Estimates, from a fitted model

For each compound: ML-estimated ionization energy [electron-volts]; ML-estimated formation enthalpy [eV per atom]; ML-estimated volume per atom [Å³ per atom]
Sn3P4 is 5.1 -0.15 22.5
BaB4S7 (space group Pmn21, #31) is 6.2 -0.92 17.42
NiS3Si is 6.5 -0.69 18.24
BaCoAsPdS5 is 5.7 -0.83 22.6
AgBaSeF is 4.8 -2.23 22.2
TlNa3Te3 is 4.8 -0.71 32.2
O3Cl5 is 7.6 -0.02 22.2
SnH5CCl3F2 is 7.8 -0.92 15.87
Ag3GdS3 is 5.7 -0.91 21.1
Cs0.56Li0.44Ru4O8 is 4.8 -1.25 11.80
K1.8S0.7Se0.3 is 3.9 -1.33 33.6
ZrS1.6Se0.4 (space group P-3m1) is 6.8 -1.72 23.1
CoCaSb4SeF15 is 6.6 -2.47 16.12
PtBr2 (platinum(II) bromide) is 6.5 -0.32 27.1
HfBr4 (hafnium tetrabromide) is 7.8 -1.58 32.7
Ga0.95In0.05Sb is 4.9 -0.21 28.8